Estimated by a model fitted to DFT

Within ML-predicted r2SCAN+rVV10, the I4₁/amd YSi₂(001)/Fm3̄m SnF₃(100) interface (remark: this method failed a lab check: work of separation) is found to have a work of separation (WoS) of 0.62 J m⁻².